Ra3Ge2Si2Se (space group Ima2); ML-r²SCAN; incompressibility 33 GPa
GaSb (space group No. 216), Pt atom occupying a Ga lattice site, at the allowed chemical potentials that minimize its formation energy; ML-r²SCAN+rVV10 with HSE06 band edges (remark: further charges may be stable); formation energy with the Fermi level at midgap 2.1 eV